- TlLiSe₂ (space group #122): ML-r2SCAN+rVV10 predicted band-gap energy 1.1 eV
- C22H32MnN12S10 (space group P-1): ML-r2SCAN+rVV10 predicted band-gap energy 1.2 eV
- DyCo₃Ga₂ (space group #162): ML-r²SCAN (remark: 4f levels left out) predicted band-gap energy 0.0 eV
- Sn₇Mn₂Si₆O₂₁ (space group #155): ML-r²SCAN predicted band-gap energy 2.5 eV